Machine-learning estimates, not calculations

## film of fcc Ag(100) on cubic antiperovskite Ca$_{3}$PN(100)
surrogate r2SCAN+rVV10 results
remark: this method failed a lab check: work of separation
ideal work of separation (W$_{sep}$): 1.08 J m-2

## film of cubic Pd$_{3}$Sn(110) on orthorhombic LaRh(010)
surrogate r2SCAN+rVV10 results
ideal work of separation (W$_{sep}$): 3 J m-2

## film of orthorhombic BaAu$_{2}$P$_{4}$(011) on rhombohedral CdCl$_{2}$(0001)
surrogate r2SCAN+rVV10 results
ideal work of separation (W$_{sep}$): 0.24 J m-2

## film of CsCl-type ThTe(100) on tetragonal Ga$_{2}$AsP(112) [zincblende (110)]
surrogate r2SCAN+rVV10 results
remark: this method failed a lab check: work of separation
ideal work of separation (W$_{sep}$): 2.57 J m-2

## R-3c RhF3(01-12) on Pmc21 AlInN2(010) [wurtzite (10-10)]
surrogate r2SCAN+rVV10 results
ideal work of separation (W$_{sep}$): 1.73 J m-2

## Pd(111)/LiF(110)
surrogate r2SCAN+rVV10 results
remark: this method failed a lab check: a work of adhesion's change between two substrates
separation work: 0.66 J m-2

## film of cubic PtAl(100) on rhombohedral AlF$_{3}$(01$\bar{1}$2)
surrogate r2SCAN+rVV10 results
remark: this method failed a lab check: work of separation
ideal work of separation (W$_{sep}$): 0.91 J m-2

## film of orthorhombic PbO(100) on orthorhombic SrCaSi(001)
surrogate r2SCAN+rVV10 results
ideal work of separation (W$_{sep}$): 0.65 J m-2

## film of cubic Co$_{2}$MnGa(110) on bcc Nb(110)
surrogate r2SCAN+rVV10 results
ideal work of separation (W$_{sep}$): 4.59 J m-2

## film of cubic Y$_{2}$O$_{3}$(110) on cubic Cu$_{3}$VS$_{4}$(110)
surrogate r2SCAN+rVV10 results
ideal work of separation (W$_{sep}$): 1.06 J m-2

## film of hexagonal ScB$_{2}$(11$\bar{2}$0) on hexagonal GaN(11$\bar{2}$0)
surrogate r2SCAN+rVV10 results
remark: this method failed a lab check: work of separation
ideal work of separation (W$_{sep}$): 3.01 J m-2

## I4/mmm WSi2(001) on Fmmm Cs2P3(001)
surrogate r2SCAN+rVV10 results
remark: this method failed a lab check: work of separation
ideal work of separation (W$_{sep}$): 0.38 J m-2

## film of cubic SrHg(100) on cubic ZnAl$_{2}$O$_{4}$(110)
surrogate r2SCAN+rVV10 results
remark: this method failed a lab check: work of separation
ideal work of separation (W$_{sep}$): 1.45 J m-2

## film of hexagonal Mg(0001) on rhombohedral Bi$_{4}$Se$_{3}$(0001)
surrogate r2SCAN+rVV10 results
ideal work of separation (W$_{sep}$): 0.56 J m-2

## P-3m1 BaMg2P2(0001) on I4/m Ba2CaWO6(101)
surrogate r2SCAN+rVV10 results
ideal work of separation (W$_{sep}$): 1.36 J m-2

## film of antiperovskite Ti$_{3}$InN(110) on orthorhombic Ba$_{2}$PdF$_{6}$(100)
surrogate r2SCAN+rVV10 results
remark: this method failed a lab check: work of separation
ideal work of separation (W$_{sep}$): 2.15 J m-2

## film of hexagonal TiSe(10$\bar{1}$0) on fcc Ni(111)
surrogate r2SCAN+rVV10 results
ideal work of separation (W$_{sep}$): 2.65 J m-2

## film of sulvanite-type Cu$_{3}$VSe$_{4}$(110) on rhombohedral LaAlO$_{3}$(10$\bar{1}$4)
surrogate r2SCAN+rVV10 results
ideal work of separation (W$_{sep}$): 0.96 J m-2

## film of cubic BP(110) on cubic RuSi(100)
surrogate r2SCAN+rVV10 results
ideal work of separation (W$_{sep}$): 2.45 J m-2

## film of trigonal TiS$_{2}$(0001) on rhombohedral B$_{6}$As(0001)
surrogate r2SCAN+rVV10 results
ideal work of separation (W$_{sep}$): 2.24 J m-2

## film of rhombohedral Ba$_{3}$Nb$_{2}$O$_{8}$(0001) on tetragonal RbAlF$_{4}$(100)
surrogate r2SCAN+rVV10 results
ideal work of separation (W$_{sep}$): 0.51 J m-2

## film of hexagonal Nb$_{3}$S$_{4}$(11$\bar{2}$0) on tetragonal Nb$_{21}$S$_{8}$(100)
surrogate r2SCAN+rVV10 results
ideal work of separation (W$_{sep}$): 2.23 J m-2

## film of tetragonal SrGa$_{4}$(101) on cubic PtSn$_{2}$(111)
surrogate r2SCAN+rVV10 results
ideal work of separation (W$_{sep}$): 1.29 J m-2

## film of tetragonal BaZrN$_{2}$(001) on orthorhombic GaO$_{2}$H(100)
surrogate r2SCAN+rVV10 results
ideal work of separation (W$_{sep}$): 0.66 J m-2

## film of orthorhombic YGe(001) on tetragonal Ba$_{2}$Nb$_{5}$O$_{9}$(001)
surrogate r2SCAN+rVV10 results
ideal work of separation (W$_{sep}$): 1.41 J m-2

## Pm-3m MgAg(110) on I41/amd Mg2NF(101)
surrogate r2SCAN+rVV10 results
remark: this method failed a lab check: work of separation
ideal work of separation (W$_{sep}$): 0.96 J m-2

## film of monoclinic CuAl(11$\bar{2}$) on orthorhombic NbB(010)
surrogate r2SCAN+rVV10 results
ideal work of separation (W$_{sep}$): 3.84 J m-2

## film of fcc Co(110) on tetragonal HfO$_{2}$(001)
surrogate r2SCAN+rVV10 results
remark: this method failed a lab check: work of separation
ideal work of separation (W$_{sep}$): 1.59 J m-2

## Im-3m Nb(100) on P213 RhSi(100)
surrogate r2SCAN+rVV10 results
ideal work of separation (W$_{sep}$): 4.13 J m-2

## R-3m Y2C(10-14) on Cmcm ZrSi2(010)
surrogate r2SCAN+rVV10 results
ideal work of separation (W$_{sep}$): 3.34 J m-2

## Ba(110)/Ti$_{2}$N(101)
surrogate r2SCAN+rVV10 results
remark: this method has passed no lab check, and failed one on pairs that react
separation work: 1.52 J m-2

## film of HfO$_{2}$(010) (Pbca) on orthorhombic La$_{2}$TiO$_{5}$(100)
surrogate r2SCAN+rVV10 results
ideal work of separation (W$_{sep}$): 2.34 J m-2